crystal	symmetry	case	theory	remark	result
Nb$_{2}$RuGe$_{2}$	P4/mbm, No. 127	-	ML-DFT-HSE06	-	estimated energy gap 0.00 eV
Sn(100) on MgCO3(10−14) (calcite structure)	-	-	ML-r2SCAN+rVV10 with HSE06 band edges	-	Schottky barrier Φ$_{n}$ 2.70 eV
amorphous As24Ge12S37Te27	-	-	ML-r2SCAN with HSE06's shift	a learned potential made the glass; this method failed a lab check	estimated Tauc optical gap 1.17 eV
RhTiP	Pmn2$_{1}$, No. 31	(110)-oriented surface	ML-RPBE	-	DFT-RPBE adsorption energy E$_{ads}$ of H -0.58 eV
Y4Lu7GaTe5	C2/m	-	ML-DFT-r2SCAN	-	G 36.9 GPa
Hf$_{3}$InC	Pm-3m, No. 221	-	ML-DFT-r2SCAN	-	bulk elastic modulus 153 GPa
Ni$_{2}$PdSe$_{6}$	C2/m, No. 12	-	ML-r2SCAN+rVV10	without LO-TO splitting	highest-frequency Γ mode without LO–TO splitting 280 cm-1
SnVPt4	Pmmm	-	ML-DFT-r2SCAN	-	electrical resistivity at 300 K 28.1 μΩ cm
Pt$_{3}$Sn(111)/corundum-type Ga$_{2}$O$_{3}$(01−12)	-	-	ML-r2SCAN+rVV10 with HSE06 band edges	-	Schottky barrier Φ$_{n}$ 1.66 eV
Yb$_{6}$Mn$_{2}$Zn$_{3}$Ag$_{3}$	R-3m, No. 166	-	ML-DFT-r2SCAN	-	plasma frequency 2.13 eV
GaTe monolayer on an IrO$_{2}$(110) electrode	-	-	ML-r2SCAN+rVV10	-	work of separation without relaxation 0.65 J/m²
Bi(0001) on PbWO4(101) (scheelite structure)	-	-	ML-r2SCAN+rVV10	this method failed a lab check	interfacial work of separation 0.27 J/m²